Estimates, from a fitted model

# ML-estimated Debye characteristic temperature [K]; ML-estimated formation enthalpy [eV/atom]
ScPt<sub>2</sub> (Fd-3m) is 290, -0.97
YNi<sub>2</sub>C (Fm-3m) is 380, -0.43
TiIn is 343, -0.24
Cu<sub>2</sub>MoSi is 351, -0.15
LaGaCu<sub>4</sub> is 280, -0.27
Al<sub>0.51</sub>Ga<sub>0.49</sub>Ti<sub>3</sub> is 463, -0.31
Nb<sub>3</sub>Sb<sub>2</sub> is 267, -0.36
BaBiPd is 160, -0.86
Hf3Mn7 is 354, -0.21
NbGe is 417, -0.48
MnFeSiRu is 468, -0.35
Tb<sub>3</sub>Ru<sub>4</sub>Si<sub>12</sub> (Cmce) is 467, -0.65
CaMg3Hf4O12 is 528, -3.59
Ga2CoH2 (I4/mmm) is 395, -0.12
GaBi2Pd is 147, -0.28
AlSb<sub>0.8</sub>P<sub>0.2</sub> is 315, -0.34
SrSO<sub>3</sub> is 355, -2.45
PrSTe (P4/nmm) is 246, -1.77
Co<sub>0.69</sub>Ni<sub>0.31</sub>Si (P2<sub>1</sub>3) is 590, -0.49
CaCu<sub>2</sub>As<sub>1.51</sub>Sb<sub>0.49</sub> is 241, -0.55
Y<sub>0.392</sub>Lu<sub>0.588</sub>Bi<sub>0.02</sub>P<sub>0.15</sub>V<sub>0.85</sub>O<sub>4</sub> is 425, -3.13
YPd2Sb is 199, -0.98
ZnZrNi<sub>2</sub>As<sub>2</sub> is 323, -0.67
SAlNi<sub>4</sub> (P6/mmm) is 387, -0.46